Task: estimate the ML-r2SCAN and HSE06 result for NiTeO3 (P6_3, no. 173).
Answer: static ε_r 9.3

Q: What does ML-DFT (r2SCAN) give for the (Mg_Be + Be_Mg) defect complex in MgBe2B2 (P-3m1, no. 164) (charge: 0)?
A: The close anti-site pair energy is 2.16 eV.

Q: What does ML-PBEsol + spin-orbit coupling give for SnAs3S6 (P-6m2, no. 187)?
A: The bulk resistivity at room temperature is 87 μΩ·cm.

Q: What does ML-r2SCAN+rVV10 give for a-Sn0.68Si0.21Ta0.11Ox (remark: a learned potential made the glass)?
A: The formation energy relative to the pure elements is -2.10 eV per atom.

Q: What does ML-r2SCAN+rVV10 give for a-La0.78Si0.15Zr0.07Ox (remark: a learned potential made the glass)?
A: The mass density (ρ) is 5.81 g/cm³.

Q: What does ML-DFT (r2SCAN) give for Ca2Pd2Ge (C2/c, no. 15)?
A: The shear modulus G is 27.7 GPa.

Task: estimate the ML-r2SCAN with HSE06 band edges result for the Sc_{Mg} defect in Mg2P2O7 (C2/m, no. 12) (in the growth that favours it most) (remark: further charges may be stable).
Answer: defect formation energy with E_F halfway between the VBM and CBM 0.57 eV

Q: What does ML-DFT (r2SCAN) give for Rb2TeO5 (Cc, no. 9)?
A: The hole effective mass is 25.1 m_0.

Q: What does ML-r2SCAN with HSE06 band edges give for the BaSi6/Si(110) metal-semiconductor junction, with In segregated at the interface (remark: this method failed a lab check)?
A: The electron injection barrier is 0.65 eV.

Q: What does ML-r2SCAN+rVV10 give for Cs5ThBTe4S2 (P-1, no. 2)?
A: The hole effective mass is 3.24 m_0.

Task: estimate the ML-DFT (r2SCAN) result for ZrTi2Ni (Pn-3, no. 201).
Answer: predicted energy gap 0.00 eV

Q: What does ML-r2SCAN with HSE06 band edges give for the Pd_{Ga} defect in Lu3Ga5O12 (Ia-3d, no. 230) (in the growth that favours it most) (remark: further charges may be stable)?
A: The defect formation energy with E_F halfway between the VBM and CBM is 1.07 eV.